Surrogate-model predictions

Formula, Space group, System, Theory, Result
monoclinic HfO₂, P2₁/c, vacancy–copper complex (Vac_{O}–Cuᵢ), surrogate HSE06, binding energy (positive if they attract) (Fermi level at the host's own trapped hole's level) -1.09 eV
β-Ga₂O₃, -, niobium–zirconium complex (NbGa–ZrGa), surrogate HSE06, binding energy (positive if they attract) (Nb_Ga(+1) + Zr_Ga(+1) → Nb_Ga–Zr_Ga(+2)) -0.27 eV
cubic In₂O₃, -, calcium–sulfur complex (CaIn–SO), ML-estimated HSE06, binding energy (positive if they attract) (Fermi level at mid-gap) 1.26 eV
wurtzite AlN, P63mc, Sc on Al's site next to Y on Al's site, ML-estimated HSE06, binding energy (positive if they attract) (Sc_Al(0) + Y_Al(0) + e⁻ → Sc_Al–Y_Al(-1)) 0.06 eV
rhombohedral LaAlO₃, R-3c, chlorine–chlorine complex (Clᵢ–Clᵢ), surrogate HSE06, binding energy (positive if they attract) (between neutral defects) 0.86 eV
rocksalt MgO, -, manganese–scandium complex (MnMg–ScMg), ML-estimated HSE06, binding energy (positive if they attract) (Mn_Mg(+1) + Sc_Mg(+1) → Mn_Mg–Sc_Mg(+2)) -0.32 eV
hafnon (HfSiO₄), -, boron–phosphorus complex (BSi–PHf), estimated HSE06, binding energy (positive if they attract) (Fermi level at the conduction band's bottom) -0.63 eV
ordered Hf₀.₅Zr₀.₅O₂, Pc, "zinc–zinc complex (ZnZr–ZnZr), an ordered alloy", ML-predicted HSE06, binding energy (positive if they attract) (Zn_Zr(0) + Zn_Zr(+1) → Zn_Zr–Zn_Zr(+1)) 1.15 eV
4H-SiC, -, carbon–ruthenium complex (CSi–RuC), surrogate HSE06, binding energy (positive if they attract) (Fermi level at the conduction band's bottom) 2.26 eV
zincblende ZnTe, -, gallium–tungsten complex (GaZn–WZn), ML-HSE06, binding energy (positive if they attract) (Ga_Zn(+1) + W_Zn(-1) → Ga_Zn–W_Zn(0)) 0.41 eV
cubic GaAs, -, manganese–sulfur complex (MnGa–SAs), ML-HSE06, binding energy (positive if they attract) (Fermi level at mid-gap) 0.69 eV
C, Fd-3m, Al on C's site next to interstitial F, ML-HSE06, binding energy (positive if they attract) (Fermi level at the conduction band's bottom) -0.97 eV